Estimated by a model fitted to DFT

With ML-predicted DFT (r2SCAN), we obtain for migration of the O interstitial in diamond-cubic carbon (charge state 0) a migration barrier of 3.55 eV.
With ML-hybrid DFT (HSE06), we obtain for the Mn–vacancy pair moving on the Al sublattice in corundum alumina (charge state -2) a migration barrier of 2.61 eV.
With ML-predicted DFT (r2SCAN), we obtain for the Hf–vacancy pair moving on the Ga sublattice in zincblende gallium antimonide (charge state -2) a migration barrier of 1.9 eV.
Calculations on migration of the Ga interstitial in diamond-cubic silicon (charge state -1) with estimated hybrid DFT (HSE06) yield a migration barrier of 0.96 eV.
Calculations on the C–vacancy pair moving on the O sublattice in bixbyite scandium oxide (charge state +2) with ML-estimated DFT (r2SCAN) yield a migration barrier of 2.14 eV.
With estimated DFT (r2SCAN), we obtain for Mo migration by the interstitial mechanism in GeO2 in P42/mnm (rutile, charge +2) a migration barrier of 1.81 eV.
With surrogate hybrid DFT (HSE06), we obtain for the I–vacancy pair moving on the O sublattice in tetragonal zirconia (charge state -1) a migration barrier of 3.32 eV.
Calculations on the Te–vacancy pair moving on the N sublattice in wurtzite aluminum nitride (charge state +2) with surrogate DFT (r2SCAN) yield a migration barrier of 4.8 eV.
Calculations on migration of the Au interstitial in orthorhombic yttrium fluoride (charge state -1) with ML-estimated DFT (r2SCAN) yield a migration barrier of 1 eV.
With ML-predicted DFT (r2SCAN), we obtain for migration of the N interstitial in β-gallium oxide (charge state -1) a migration barrier of 1.55 eV.
With ML-DFT (r2SCAN), we obtain for migration of the Ru interstitial in rhombohedral lithium tantalate (charge state +2) a migration barrier of 2.41 eV.
Calculations on N migration by the interstitial mechanism in HfO2 in Pca21 (polar orthorhombic, charge +1) with estimated DFT (r2SCAN) yield a migration barrier of 1.12 eV.
With ML-estimated DFT (r2SCAN), we obtain for migration of the Mn interstitial in zincblende zinc selenide (charge state +2) a migration barrier of 0.57 eV.
With ML-predicted DFT (r2SCAN), we obtain for the O–vacancy pair moving on the C sublattice in 3C-silicon carbide (charge state 0) a migration barrier of 3.98 eV.
With ML-predicted DFT (r2SCAN), we obtain for Fe migration by the interstitial mechanism in HfZrO4 in Pc (ordered ferroelectric, charge +3) a migration barrier of 2.51 eV.
Calculations on N migration by the interstitial mechanism in YOF in R-3m (rhombohedral, charge -1) with estimated DFT (r2SCAN) yield a migration barrier of 1.49 eV.
Calculations on migration of the W interstitial in rutile tin dioxide (charge state +1) with ML-hybrid DFT (HSE06) yield a migration barrier of 1.3 eV.